Estimated by a model fitted to DFT

[ML-estimated r2SCAN+rVV10] tetragonal Hf₂Ge(112)/cubic YbHg(111) interface: work of interfacial separation = 2.63 J/m^2
[ML-estimated r2SCAN+rVV10] rhombohedral PdCoO₂(011̄2)/orthorhombic Cu₂ZnSiS₄(010) interface (remark: this method failed a lab check: work of separation): work of interfacial separation = 0.97 J/m^2
[ML-estimated r2SCAN+rVV10] cubic Nb(110)/orthorhombic In₄Te₃(010) interface (remark: this method failed a lab check: work of separation): work of interfacial separation = 1.18 J/m^2
[ML-estimated r2SCAN+rVV10] cubic Ta₃Al₂C(100)/monoclinic LaVO₄(001) interface (remark: this method failed a lab check: work of separation): work of interfacial separation = 2.17 J/m^2
[ML-estimated r2SCAN+rVV10] cubic Au(111)/hexagonal ThNi₂(101̄1) interface: work of interfacial separation = 2.96 J/m^2
[ML-estimated r2SCAN+rVV10] rhombohedral TlSbTe₂(0001)/tetragonal AgGaTe₂(101) interface: work of interfacial separation = 0.36 J/m^2
[ML-estimated r2SCAN+rVV10] tetragonal MoSi₂(101)/tetragonal NbIr(101) interface: work of interfacial separation = 4.13 J/m^2
[ML-estimated r2SCAN+rVV10] P6/mmm SrAg5(0001) on R3m MoS2(0001) (remark: this method failed a lab check: work of separation): work of interfacial separation = 0.91 J/m^2
[ML-estimated r2SCAN+rVV10] P-31m Ta2N(10-10) on Fm-3m ScB12(110): work of interfacial separation = 4.52 J/m^2
[ML-estimated r2SCAN+rVV10] tetragonal RbAlF₄(001)/orthorhombic TaVO₅(101) interface: work of interfacial separation = 0.24 J/m^2
[ML-estimated r2SCAN+rVV10] cubic ZrRu(100)/cubic Al(111) interface: work of interfacial separation = 4.99 J/m^2
[ML-estimated r2SCAN+rVV10] trigonal Ta₂C(011̄1)/orthorhombic CoGe₂(110) interface: work of interfacial separation = 3.64 J/m^2